According to ML-r2SCAN shifted to the HSE06 gap, Ba3Sr3Sc2In2O12 in I4/mmm has an efficiency of an ideal solar cell 0.5 μm thick by direct absorption of 0.0 %. At the ML-r2SCAN+rVV10 shifted to the HSE06 gap level, tetragonal Cs2Li2S4Ti in P42/mcm shows an efficiency of an ideal solar cell 0.5 μm thick by direct absorption of 0.6 %. According to ML-r2SCAN shifted to the HSE06 gap+SOC, ScGeSbOF8 in P21 has an efficiency of an ideal solar cell 0.5 μm thick by direct absorption of 0.0 %. According to ML-r2SCAN shifted to the HSE06 gap, orthorhombic AuBrF8Rb2 in Immm has an efficiency of an ideal solar cell 0.5 μm thick by direct absorption of 0.0 %. At the ML-r2SCAN+U shifted to the HSE06 gap level, orthorhombic FeH4NO8Se2 in Pnma shows an efficiency of an ideal solar cell 0.5 μm thick by direct absorption of 0.1 %. At the ML-r2SCAN+rVV10 shifted to the HSE06 gap level, monoclinic As4GeLiNaSi2Sr in Cm shows an efficiency of an ideal solar cell 0.5 μm thick by direct absorption of 18.0 %. At the ML-r2SCAN+rVV10 shifted to the HSE06 gap level, monoclinic C6H4IrNO2Pb in C2/c shows an efficiency of an ideal solar cell 0.5 μm thick by direct absorption of 5.2 %. At the ML-r2SCAN shifted to the HSE06 gap level, triclinic F5O2Pt2V in P-1 shows an efficiency of an ideal solar cell 0.5 μm thick by direct absorption of 21.8 %.